Estimates from a network trained on simulations for known or invented materials.

ML-r2SCAN+rVV10 with HSE06 band edges run on orthorhombic Cs2LiAlBi2 (Ibam, orthorhombic), Sn(Bi) defect, growth conditions most conducive to defect formation (remark: further charges may be stable) finished: defect formation energy with EF halfway between the VBM and CBM = 0.33 eV
ML-r2SCAN+rVV10 run on a-Al23.9La11Si4.3O60.9 (remark: a learned potential made the glass) finished: ΔEf = -3.38 eV/atom
ML-r²SCAN run on a-SiO2/a-HfO2 interface with Sr–Nb oxide interlayer (cation ratio 75:25) (remark: a learned potential made the glass; this method failed a lab check; the HfO2 is largely crystalline) finished: ΔVth = -0.963 V
ML-r2SCAN+U run on orthorhombic K3GaSiO5 (Pna2_1, orthorhombic) finished: incompressibility = 51.4 GPa
ML-r2SCAN+U+rVV10 on a learned potential's paths run on NiH6Rh2 (C2/m), Ni migration by the interstitial mechanism, charge: 2, path: the easiest finished: diffusion energy barrier = 0.79 eV
ML-r²SCAN run on hexagonal Ti (P6_3/mmc, hexagonal), isolated Sc impurity finished: heat of solution ΔH_sol from the pure element = 0.44 eV
ML-HSE run on triclinic Pb3AlB12O32 (P1, triclinic) finished: enthalpy of formation = -1.88 eV/atom
ML-HSE run on monoclinic ThVO3P (C2/m, monoclinic) finished: predicted Eg = 1.57 eV
ML-r²SCAN run on rhombohedral Sc5V6Ga2Cu8O (R-3m, rhombohedral) finished: predicted Eg = 0.00 eV
ML-r²SCAN run on orthorhombic SrAgScS3 (Cmcm, orthorhombic) finished: low-frequency dielectric constant = 23.3
ML-r²SCAN run on orthorhombic Nb4Mn3Ni (Pmmm, orthorhombic) finished: shear elastic modulus = 80 GPa
ML-HSE run on Tc3Sb2S2N5F3 (Pc), (12-3) surface, from the bulk band edges finished: VBM depth below vacuum = 5.83 eV
an ML model of a dielectric-dependent hybrid with spin–orbit coupling run on Sr0.5Ca0.5Hf0.25Sn0.75O3/PbHfO3 heterojunction (substrate: SrTiO3(001)) (remark: this method failed a lab check) finished: valence band offset ΔEv (positive if lower in PbHfO3) = -1.51 eV
ML-HSE run on orthorhombic KInMo2O8 (Pbcn, orthorhombic) finished: predicted Eg = 5.18 eV
ML-r2SCAN+rVV10 run on monolayer BiOBr on Rh(111) finished: energy per unit area to separate the interface into unrelaxed slabs = 0.60 J/m²
ML-r2SCAN+rVV10 run on amorphous Hf22S34Se44 (remark: a learned potential made the glass) finished: gravimetric density = 5.62 g/cm^3
ML-r²SCAN run on cubic LiSiB (F-43m, cubic) finished: incompressibility = 123 GPa
ML-HSE run on triclinic SmCuW2O8 (P-1, triclinic) finished: low-frequency dielectric constant = 14.7
ML-r²SCAN run on cubic Ni3Cu4 (Pm-3m, cubic) finished: shear elastic modulus = 70 GPa
ML-r²SCAN run on monoclinic LiTlCl4 (P2_1/c, monoclinic) finished: r2SCAN-calculated ε_inf = 3.33
ML-r2SCAN with HSE06 band edges run on triclinic Gd2TaO5 (P-1, triclinic), Ba(Gd) defect (remark: further charges may be stable) finished: (0/−1) CTL above the VBM = 0.38 eV
an ML model of a dielectric-dependent hybrid with spin–orbit coupling run on PbHfO3/LaGa0.25Sc0.75O3 heterojunction (substrate: Y0.5Bi0.5Sc0.25Lu0.75O3(001)) (remark: this method failed a lab check) finished: valence band offset ΔEv (positive if lower in LaGa0.25Sc0.75O3) = 0.75 eV
ML-r2SCAN+rVV10 with HSE06 band edges run on alphaII-VO(PO4), Li(i) defect, growth conditions most conducive to defect formation (remark: further charges may be stable) finished: defect formation energy with EF halfway between the VBM and CBM = -0.18 eV
ML-HSE run on RhF3 (R-3c), S on F's site (remark: further charges may be stable) finished: (0/−1) CTL above the VBM = 2.78 eV